Calculated results with some random noise added

## m-hafnium oxide, tantalum at the hafnium position
approximate HSE06 results
acceptor level (0/-1) above Ev: 4.8 eV